Estimates from a network trained on simulations for known or invented materials

amorphous SiO2/HfO2 with an oxide layer of 50% Li and 50% U by ML-r2SCAN (remark: a learned potential made the glass; this method failed a lab check; the HfO2 is largely crystalline) → shift in threshold voltage -0.594 V
La$_{2}$MgO$_{4}$ (#122), 300 K by ML-r2SCAN → isotope-pure lattice thermal conductivity (LTC) 2.30 W m-1 K-1
CePaMoO6 (P-31c) by ML-HSE06 → enthalpy of formation -3.08 eV per atom
AgAl$_{3}$As$_{2}$Se$_{2}$ (#115), Al-site In (InAl), Δμ at the growth limit of lowest defect ΔH$_{f}$ by ML-r2SCAN with HSE06 band edges (remark: further charges may be stable) → midgap formation energy 0.16 eV